CaCrCoP2 [I-4m2, #119] / ML-DFT (r2SCAN) / predicted band gap Eg 0.0 eV
Pd4S(110)/Ba3As2O8(0001) interface / ML-r²SCAN+rVV10 with HSE06 band edges (remark: this method failed a lab check) / n-type barrier height 2.8 eV
SrCu2Pd2 [P4/nmm, #129] / ML-DFT (r2SCAN) / predicted band gap Eg 0.0 eV
Hf2ZrZn6 [P6/mmm, #191] / ML-DFT (PBEsol) / formation energy from the elements -0.3 eV per atom
Mo2P4O15 [P1, #1], 300 K / ML-r²SCAN+U / lattice thermal conductivity κ_pure of isotopically pure material 1.8 W/(m K)
GdWC2 [Pnma], (103) surface / ML-DFT (r2SCAN) / work function 3.5 eV
PbMo2O5(SeO3)2 [Cmc2_1, #36] / ML-DFT (r2SCAN) (remark: without LO-TO splitting) / top zone-centre optical mode 999 cm⁻¹
Sc3CrGa11Ag9Sn6 [P2/m] / ML-DFT (r2SCAN) / formation energy from the elements -0.1 eV per atom